Mg2CoRhO6 (magnesium cobalt rhodium oxide) (space group R3, #146), temperature: 300 K
functional: ML-r2SCAN+U
isotopically pure lattice thermal conductivity: 14 W/(m K)

Ba2Rh3O8 (barium rhodium oxide) (space group C2/m, #12)
functional: ML-r2SCAN meta-GGA
isotropic average of the lattice thermal conductivity tensor at 300 K without isotopic disorder (phonon Boltzmann equation, r2SCAN meta-GGA): 6 W/(m K)

MnZrO3 (manganese zirconium oxide) (space group Pnma, #62), temperature: 300 K
functional: ML-r2SCAN+U
isotopically pure lattice thermal conductivity: 3.1 W/(m K)

ThHf2S6 (space group P-31m), at 300 K
functional: ML-r2SCAN+rVV10
isotopically pure lattice thermal conductivity: 5 W/(m K)

Cd4TeS3 (space group R3m, #160)
functional: ML-r2SCAN+rVV10
isotropic average of the lattice thermal conductivity tensor at 300 K without isotopic disorder (phonon Boltzmann equation, r2SCAN meta-GGA): 4 W/(m K)

MgCd7Te8 (magnesium cadmium telluride) (space group F-43m, #216), temperature: 300 K
functional: ML-r2SCAN+rVV10
isotopically pure lattice thermal conductivity: 4 W/(m K)

Ga2SbP (space group P-1, #2), temperature: 300 K
functional: ML-r2SCAN meta-GGA
isotopically pure lattice thermal conductivity: 19 W/(m K)

K2Sr2Ca2Mg3Ge4Se16 (space group I-42d), temperature: 300
functional: ML-r2SCAN meta-GGA
isotropic average of the lattice thermal conductivity tensor at 300 K without isotopic disorder (phonon Boltzmann equation, r2SCAN meta-GGA): 0.4 W/(m K)

Rb3PaTe4 (space group Cmmm), at 300 K
functional: ML-r2SCAN+rVV10
isotopically pure lattice thermal conductivity: 1.0 W/(m K)

ScFe3HO5 (space group C2/m, #12)
functional: ML-r2SCAN meta-GGA
isotropic average of the lattice thermal conductivity tensor at 300 K without isotopic disorder (phonon Boltzmann equation, r2SCAN meta-GGA): 7 W/(m K)

Ba3B4Te3Se12 (space group P213)
functional: ML-r2SCAN meta-GGA
isotropic average of the lattice thermal conductivity tensor at 300 K without isotopic disorder (phonon Boltzmann equation, r2SCAN meta-GGA): 0.3 W/(m K)

BaAu2SiS4 (space group Pca21, #29), temperature: 300
functional: ML-r2SCAN+rVV10
isotropic average of the lattice thermal conductivity tensor at 300 K without isotopic disorder (phonon Boltzmann equation, r2SCAN meta-GGA): 0.9 W/(m K)

C7H6CuN5 (space group P21, #4), temperature: 300 K
functional: ML-r2SCAN meta-GGA
isotopically pure lattice thermal conductivity: 1.1 W/(m K)

Tm2Te3 (thulium sesquitelluride) (space group R-3m, #166)
functional: ML-r2SCAN+rVV10
isotropic average of the lattice thermal conductivity tensor at 300 K without isotopic disorder (phonon Boltzmann equation, r2SCAN meta-GGA): 4 W/(m K)

TiV2In4RhO12 (space group P21/c, #14), temperature: 300 K
functional: ML-r2SCAN+U
isotopically pure lattice thermal conductivity: 4 W/(m K)

BaTm2S4 (barium thulium sulfide) (space group Pnma, #62), temperature: 300
functional: ML-r2SCAN meta-GGA
isotropic average of the lattice thermal conductivity tensor at 300 K without isotopic disorder (phonon Boltzmann equation, r2SCAN meta-GGA): 4 W/(m K)

TlRh(SO4)2 (space group C2/m), at 300 K
functional: ML-r2SCAN meta-GGA
isotopically pure lattice thermal conductivity: 1.2 W/(m K)

BaAlPO5 (space group P3121), at 300 K
functional: ML-r2SCAN meta-GGA
isotopically pure lattice thermal conductivity: 2.1 W/(m K)

Sr10Sb6BrCl (space group P212121, #19), temperature: 300 K
functional: ML-r2SCAN+rVV10
isotopically pure lattice thermal conductivity: 0.7 W/(m K)

HgMg2S3 (space group Cmc21), at 300 K
functional: ML-r2SCAN+rVV10
isotopically pure lattice thermal conductivity: 2.1 W/(m K)

La7ScCd4Se16 (lanthanum scandium cadmium selenide) (space group R32, #155), temperature: 300 K
functional: ML-r2SCAN+rVV10
isotopically pure lattice thermal conductivity: 0.8 W/(m K)

RaLa2F8 (radium lanthanum fluoride) (space group C2/m, #12)
functional: ML-r2SCAN meta-GGA
isotropic average of the lattice thermal conductivity tensor at 300 K without isotopic disorder (phonon Boltzmann equation, r2SCAN meta-GGA): 2.0 W/(m K)

intermetallic Nb4Ni5Sn5 (space group I-4, #82), temperature: 300 K
functional: ML-r2SCAN meta-GGA
isotopically pure lattice thermal conductivity: 10 W/(m K)

YSiI7 (space group Fmmm), at 300 K
functional: ML-r2SCAN meta-GGA
isotopically pure lattice thermal conductivity: 0.29 W/(m K)